Machine-learning estimates for possibly hypothetical materials

K2Ti3Nb3 (P3m1) / ML-HSE06 / estimated E_gap 0.00 eV
Si₃₁.₈Ta₁.₃O₆₆.₉ glass / ML-r2SCAN (remark: a learned potential made the glass) / ΔE_form -2.92 eV/atom
Zr₂Sc₂₀Ta₁₄Se₅N₃₅ (P1̄) / ML-r2SCAN / E_f -1.76 eV/atom
BaZrO₃ (I4/mcm), F_O / ML-HSE06 (remark: further charges may be stable) / transition level ε(+/0) measured from the VBM 4.76 eV
AlVWO₆ (P4₂nm) / ML-r2SCAN+U and HSE06 / ε∞ 5.22
TiNb₅Ir₂ (P4̄m2), (112) face / ML-r2SCAN / work function 3.95 eV
Cs6PuCo2Ge2O12 (Cmc21) / ML-HSE06, on the structure from r2SCAN+U / ε∞ 3.17
Ni₃Sn₄(001) [C2/m] contact to NaYS₂(0001) [R3̄m] / ML-r2SCAN+rVV10 with HSE06 band edges (remark: this method failed a lab check) / Ec − EF at the interface 1.42 eV
BaGdMgNbO₆ (P1) / ML-r2SCAN / ε∞ 4.41
AgMg(110) on ZrO2(001) (tetragonal zirconia structure) / ML-r2SCAN+rVV10 (remark: this method failed a lab check) / separation work 1.14 J m-2
NiAs on GaP(001) / ML-r2SCAN / interface energy per unit area 0.93 J m-2
ScHfCoNi (F4̄3m), (110) face / ML-PBEsol / work function 3.91 eV
ScY gate on HfSiO₄ / ML-r2SCAN (remark: a learned potential made the glass) / work of separation W_sep without relaxation 3.52 J m-2
Si₂₅.₄Al₆.₆Li₄.₈O₆₃.₂ glass / ML-r2SCAN with HSE06's shift (remark: a learned potential made the glass; this method failed a lab check) / estimated Tauc band gap 6.96 eV
Ca₃BCNCl₂ (Pnma) / ML-r2SCAN / shear modulus G 26.6 GPa
arsenic-antimony-selenium glass (14 at.% As, 13 at.% Sb and 73 at.% Se) / ML-r2SCAN+D3 (remark: a learned potential made the glass) / estimated electronic gap not counting tail states 1.31 eV